Approximate values from a learned model for real and hypothetical materials:

Calculations on Al2Te5 (space group No. 36) with ML-r²SCAN+rVV10 yield an effective hole mass of 0.70 mₑ. Calculations on KMg2H5 (space group No. 63) with ML-r2SCAN yield an effective hole mass of 1.21 mₑ. Calculations on CdCoCu21Ag2F24 (space group No. 2) with ML-r²SCAN+U yield an effective hole mass of 8.3 mₑ. With ML-r2SCAN, we obtain for Tl(AsF6)F (space group No. 74) an effective hole mass of 3.8 mₑ. Calculations on CeNF (space group No. 129) with ML-r2SCAN yield an effective hole mass of 1.38 mₑ. With ML-r²SCAN+rVV10, we obtain for caesium pentafluorotellurate(IV) (CsTeF5) (space group No. 57) an effective hole mass of 7.6 mₑ. With ML-r²SCAN+U, we obtain for Co3V(PO4)4 (space group No. 6) an effective hole mass of 8.0 mₑ. Calculations on SrCa(PO4)2 (space group C2/m) with ML-r²SCAN+U yield an effective hole mass of 3.5 mₑ. Calculations on Cs4Ti3Se14 (space group C2/c) with ML-r²SCAN+rVV10 yield an effective hole mass of 2.35 mₑ. With ML-r2SCAN, we obtain for Na3Y3TiSe8 (space group No. 166) an effective hole mass of 0.66 mₑ. With ML-r2SCAN, we obtain for LaSrPO (space group No. 166) an effective hole mass of 1.76 mₑ. Calculations on La6MoCl2O12 (space group Pm) with ML-r2SCAN yield an effective hole mass of 6.1 mₑ. With ML-r²SCAN+rVV10, we obtain for RbKZn2Cl6 (space group No. 6) an effective hole mass of 2.47 mₑ. With ML-r²SCAN+U, we obtain for VOF2 (space group C2) an effective hole mass of 10.7 mₑ. Calculations on NaEuCr2O8 (space group No. 119) with ML-r2SCAN yield an effective hole mass of 10.9 mₑ. Calculations on C9H14N2O2 (space group No. 2) with ML-r²SCAN+rVV10 yield an effective hole mass of 8.9 mₑ. With ML-r²SCAN+rVV10, we obtain for TePtSeS (space group No. 143) an effective hole mass of 0.69 mₑ. Calculations on Na2OsH7 (space group No. 15) with ML-r2SCAN yield an effective hole mass of 15.0 mₑ. Calculations on double perovskite Sr2ErMoO6 with ML-r²SCAN+U yield an effective hole mass of 4.7 mₑ. With ML-r2SCAN, we obtain for LiMg4CoF12 (space group No. 18) an effective hole mass of 36 mₑ. With ML-r2SCAN, we obtain for SrSe3 (space group No. 113) an effective hole mass of 1.70 mₑ. With ML-r2SCAN, we obtain for Ba2SrWN4 (space group No. 146) an effective hole mass of 4.8 mₑ. With ML-r²SCAN+rVV10, we obtain for sodium yttrium sulfide (NaYS2) (space group No. 166) an effective hole mass of 1.04 mₑ. With ML-r²SCAN+U, we obtain for NaNd3MnTi3O12 (space group No. 1) an effective hole mass of 9.9 mₑ. With ML-r²SCAN+U+rVV10, we obtain for VIrO4 (space group R-3c) an effective hole mass of 1.32 mₑ. Calculations on KTbMo2O8 (space group No. 60) with ML-r2SCAN yield an effective hole mass of 4.1 mₑ. With ML-r²SCAN+rVV10, we obtain for C8H10CdClN5O2Ti2 (space group No. 4) an effective hole mass of 6.3 mₑ. With ML-r²SCAN+U, we obtain for lithium hexafluoromanganate(IV) (Li2MnF6) (space group No. 186) an effective hole mass of 11.2 mₑ. With ML-r2SCAN, we obtain for SiH4N4O6 (space group No. 23) an effective hole mass of 7.7 mₑ. Calculations on Mg3Mo2F12 (space group P-421m) with ML-r2SCAN yield an effective hole mass of 23.8 mₑ. With ML-r2SCAN, we obtain for Cu3SiNi9Mo12O50 (space group No. 2) an effective hole mass of 21.2 mₑ. With ML-r²SCAN+rVV10, we obtain for TlPb2LaSe4 (space group No. 10) an effective hole mass of 0.227 mₑ.